Neural-network predictions for known or invented materials:

When tetragonal Cs₂HgSnS₄ (space group I4/mmm) is calculated with ML-r²SCAN+rVV10, the volume is 31.2 Å³ per atom.